Furthermore, hexagonal Tb₆Sb₂Co (P6̄2m, #189) exhibits an ML-estimated compression modulus of 58 GPa.

Furthermore, WAg₂Cl₆ exhibits an ML-estimated compression modulus of 21 GPa.

Furthermore, Dy2BaS4 exhibits an ML-estimated compression modulus of 63 GPa.

Furthermore, Os₂Pt exhibits an ML-estimated compression modulus of 350 GPa.